Surrogate-model predictions

* Fm-3m Pt(111) on Pnma LaRhO3(110): surrogate r2SCAN+rVV10 (remark: this method failed a lab check: work of separation) separation work 2.21 J/m^2
* Fm-3m SrF2(111)/R-3m RbLuS2(0001) interface: surrogate r2SCAN+rVV10 separation work 0.2 J/m^2